| Crystal | Symmetry | Case | Functional | Remark | Result |
|---|---|---|---|---|---|
| NbN (100)/monolayer MoTe₂ | - | - | ML-r2SCAN+rVV10 with HSE06 band edges | this method failed a lab check | Schottky barrier Φn 0.32 eV |
| tetragonal Ba₂ZrO₄ (110)/cubic CdSe (110) interface | - | - | ML-r2SCAN+rVV10 | this method failed a lab check | W_sep 0.87 J/m² |
| melt-quenched amorphous La₀.₇Hf₀.₂₂Ga₀.₀₈O₁.₆₁ | - | - | ML-r2SCAN+rVV10 | a learned potential made the glass | E 90 GPa |
| EuTa₇O₁₉ | P6̄c2, hexagonal | - | ML-r2SCAN meta-GGA | - | high-frequency dielectric constant 5.41 |
| NaMgTiTaO₆ | Pc, monoclinic | O vacancy diffusion, ion charge: -2, path: the easiest | ML-r2SCAN on a learned potential's paths | - | activation barrier for hopping 0.81 eV |
| interface of In₀.₆₂₅Al₀.₃₁₂₅Ga₀.₀₆₂₅P with InAs, coherently strained to (110)-oriented AlAs₀.₉₃₇₅Sb₀.₀₆₂₅ | - | - | ML-HSE06+SOC | this method failed a lab check | valence band lineup (In₀.₆₂₅Al₀.₃₁₂₅Ga₀.₀₆₂₅P measured from InAs) -0.96 eV |
| Ca4CoSi4TeOs2 | I4/mmm | - | ML-r2SCAN meta-GGA | - | bulk modulus K 70 GPa |
| interface of Si₁₋ₓGeₓ (x = 0.71875) with Si₁₋ₓGeₓ (x = 0.0625), coherently strained to (001)-oriented Si | - | - | ML-HSE06+SOC | this method failed a lab check | valence band lineup (Si₀.₂₈₁₂₅Ge₀.₇₁₈₇₅ measured from Si₀.₉₃₇₅Ge₀.₀₆₂₅) 0.69 eV |
| interface of InₓAl₁₋ₓAs (x = 0.8125) with ZnTe, coherently strained to (001)-oriented AlSb | - | - | ML-HSE06+SOC | this method failed a lab check | valence band lineup (In₀.₈₁₂₅Al₀.₁₈₇₅As measured from ZnTe) 0.09 eV |
| Cs₃PO(LiO₃)(O₂)₂ | Cm, monoclinic | - | ML-r2SCAN meta-GGA | - | G 8.8 GPa |
| crystalline HfTiN₂ deposited on a-ZrO₂ | - | - | ML-r2SCAN meta-GGA | a learned potential made the glass; this method failed a lab check | effective work function of the metal on the dielectric 3.54 eV |
| RbSr2LaTi4O12 | P-42m | - | ML-r2SCAN meta-GGA | - | CBM effective mass 0.70 m₀ |
| CdSiP₂ chalcopyrite | - | - | ML-r2SCAN and r2SCAN+rVV10 | - | εs 11.8 |
| Re (101̄0)/monolayer MoS₂ | - | - | ML-r2SCAN+rVV10 | - | unrelaxed work of separation W_sep 1.85 J/m² |
| Pd (111)/monolayer WSi₂N₄ | - | - | ML-r2SCAN+rVV10 | - | unrelaxed work of separation W_sep 0.62 J/m² |
| Ca2BeMnSe4 | P2/m | - | ML-r2SCAN meta-GGA | - | bulk modulus K 60 GPa |